TiSnPt$_{6}$O$_{16}$ in Imm2, Pt vacancy
functional: ML-r2SCAN with HSE06 band edges
remark: further charges may be stable
acceptor level (1-/0) above E$_{v}$: 0.8 eV

pectolite (NaCa$_{2}$Si$_{3}$O$_{8}$(OH)), P atom occupying a Si lattice site
functional: ML-r2SCAN with HSE06 band edges
remark: further charges may be stable
acceptor level (1-/0) above E$_{v}$: 5.3 eV

BaAg$_{2}$SnSeS$_{3}$ in P1, K atom occupying a Ba lattice site
functional: ML-r2SCAN+rVV10 with HSE06 band edges
remark: further charges may be stable
acceptor level (1-/0) above E$_{v}$: 0.0 eV

AgInS2 in I-42d, N on S's site
functional: ML-HSE06
remark: further charges may be stable
acceptor level (1-/0) above E$_{v}$: 0.6 eV

Nd$_{4}$Zr$_{3}$O$_{12}$ in P1, C atom occupying an O lattice site
functional: ML-r2SCAN with HSE06 band edges
remark: further charges may be stable; 4f levels left out
acceptor level (1-/0) above E$_{v}$: 3.0 eV

K$_{2}$SrP$_{4}$O$_{12}$ in I$\bar{4}$, N atom occupying an O lattice site
functional: ML-HSE06
remark: further charges may be stable
acceptor level (1-/0) above E$_{v}$: 2.7 eV

Ag$_{2}$Al$_{2}$Se$_{3}$Te in C2, N atom occupying a Te lattice site
functional: ML-HSE06
remark: further charges may be stable
acceptor level (1-/0) above E$_{v}$: 0.1 eV

RaAl4O7 in Pmn21, Si on Al's site
functional: ML-HSE06
remark: further charges may be stable
acceptor level (1-/0) above E$_{v}$: 5.8 eV

CuMn$_{3}$InTe$_{5}$ in P1, Cu vacancy
functional: ML-DD-RSH-CAM
remark: further charges may be stable
acceptor level (1-/0) above E$_{v}$: 0.1 eV

ZnAlSbTe in R3m, Ni atom occupying an Al lattice site
functional: ML-r2SCAN+rVV10 with HSE06 band edges
remark: further charges may be stable
acceptor level (1-/0) above E$_{v}$: 0.5 eV

CaMg$_{3}$SiN$_{4}$ in I4$_{1}$/a, Tb atom occupying a Mg lattice site
functional: ML-r2SCAN with HSE06 band edges
remark: further charges may be stable; 4f levels left out
acceptor level (1-/0) above E$_{v}$: 3.6 eV

CuSCN in R3m, Bi on S's site
functional: ML-r2SCAN with HSE06 band edges
remark: further charges may be stable
acceptor level (1-/0) above E$_{v}$: 1.3 eV

AgCa$_{2}$AlTe$_{4}$ in I$\bar{4}$2m, Ca vacancy
functional: ML-r2SCAN+rVV10 with HSE06 band edges
remark: further charges may be stable
acceptor level (1-/0) above E$_{v}$: 0.6 eV

AgScO$_{2}$ in R$\bar{3}$m, F atom occupying an O lattice site
functional: ML-r2SCAN with HSE06 band edges
remark: further charges may be stable
acceptor level (1-/0) above E$_{v}$: 3.1 eV

Zn$_{2}$Ge$_{2}$AsP$_{3}$ in C2, Cu atom occupying a Zn lattice site
functional: ML-r2SCAN with HSE06 band edges
remark: further charges may be stable
acceptor level (1-/0) above E$_{v}$: 0.1 eV

strontium titanium oxide in P$\bar{1}$, Ti self-interstitial
functional: ML-r2SCAN with HSE06 band edges
remark: further charges may be stable
acceptor level (1-/0) above E$_{v}$: 5.0 eV